Rough figures, taken from calculations and perturbed at random

A complex of a vacant Al site and the C_Al substitutional defect at nearest-neighbour separation in alpha-Al2O3 (R-3c) was studied in approximate HSE06, where its ε(+3/+2) − E_V equals 0.97 eV.
Within approximate HSE06, the O_P-Zn_Ga complex in zinc-blende GaP is found to have a binding energy of the neutral pair of 2.27 eV.